Predictions of a model fitted to DFT for materials that may not exist (not first-principles results)

ML-r2SCAN on a learned potential's paths run on orthorhombic NbTi3B4 (#38), migration of the Ti vacancy, path: the easiest finished: diffusion barrier = 2.85 eV
ML-r2SCAN on a learned potential's paths run on MgSnN2 (Pna21), Mg migration by the vacancy mechanism, charge: 2, path: the easiest finished: diffusion barrier = 2.02 eV
ML-r2SCAN on a learned potential's paths run on hilgardite-type Eu2B5O9Br, migration of the B vacancy, ion charge: 3, path: the easiest finished: diffusion barrier = 2.01 eV
ML-r2SCAN on a learned potential's paths run on orthorhombic PdMgBa4 (#21), Mg_{i} migration, path: the easiest finished: diffusion barrier = 0.33 eV
ML-r2SCAN on a learned potential's paths run on ZnWO4 (P2/c), O migration by the vacancy mechanism, charge: -2, path: the easiest finished: diffusion barrier = 1.13 eV
ML-r2SCAN on a learned potential's paths run on rhombohedral Sn2Pd3Ni2 (#160), Pd_{i} migration, path: the easiest finished: diffusion barrier = 0.41 eV
ML-HSE06 on a learned potential's paths run on KAcTe2 (R-3m), Te migration by the interstitial mechanism, path: the easiest finished: diffusion barrier = 0.37 eV
ML-r2SCAN on a learned potential's paths run on triclinic Fe2BaP12 (#2), migration of the P vacancy, path: the easiest finished: diffusion barrier = 1.10 eV
ML-r2SCAN on a learned potential's paths run on ZnTi2N MAX phase, Zn_{i} migration, path: the easiest finished: diffusion barrier = 0.09 eV
ML-HSE06 on a learned potential's paths run on orthorhombic SnBa2O4 (#74), migration of the Ba vacancy, ion charge: 2, path: the easiest finished: diffusion barrier = 0.92 eV
ML-HSE06 on a learned potential's paths run on rhombohedral TiZnO3 (#148), Zn_{i} migration, ion charge: 2, path: the easiest finished: diffusion barrier = 1.30 eV
ML-r2SCAN+rVV10 on a learned potential's paths run on monoclinic NiZr3HfRb3Se8F4 (#15), migration of the F vacancy, ion charge: -1, path: the easiest finished: diffusion barrier = 1.04 eV
ML-r2SCAN+U on a learned potential's paths run on SrMgO2 (Pnma), O migration by the interstitial mechanism, path: the easiest finished: diffusion barrier = 0.77 eV
ML-r2SCAN+rVV10 on a learned potential's paths run on cubic BSb, B_{i} migration, ion charge: 3, path: the easiest finished: diffusion barrier = 0.73 eV
ML-r2SCAN+rVV10 on a learned potential's paths run on monoclinic Sn3Pb2O8 (#12), migration of the Pb vacancy, ion charge: 2, path: the easiest finished: diffusion barrier = 1.26 eV
ML-r2SCAN on a learned potential's paths run on cubic W3AlP4 (#221), migration of the P vacancy, path: the easiest finished: diffusion barrier = 1.37 eV
ML-r2SCAN on a learned potential's paths run on Lu2O3 (Ia-3), Lu migration by the vacancy mechanism, charge: 3, path: the easiest finished: diffusion barrier = 2.50 eV
ML-r2SCAN on a learned potential's paths run on triclinic Co8Te7WO24 (#2), migration of the Co vacancy, ion charge: 1, path: the easiest finished: diffusion barrier = 1.18 eV
ML-HSE06 on a learned potential's paths run on HgSe (P3221), Hg migration by the vacancy mechanism, charge: 2, path: the easiest finished: diffusion barrier = 0.58 eV
ML-r2SCAN on a learned potential's paths run on Th2COTe (I-4m2), Te migration by the vacancy mechanism, charge: 3, path: the easiest finished: diffusion barrier = 1.71 eV
ML-HSE06 on a learned potential's paths run on cubic ZnS (#225), Zn_{i} migration, ion charge: 2, path: the easiest finished: diffusion barrier = 0.45 eV
ML-r2SCAN on a learned potential's paths run on tetragonal BeCd4Te5 (#82), Te_{i} migration, path: the easiest finished: diffusion barrier = 0.15 eV
ML-HSE06 on a learned potential's paths run on CdS (P63mc), Cd migration by the interstitial mechanism, charge: 2, path: the easiest finished: diffusion barrier = 0.52 eV
ML-r2SCAN on a learned potential's paths run on monoclinic Nb6C (#11), migration of the C vacancy, path: the easiest finished: diffusion barrier = 2.51 eV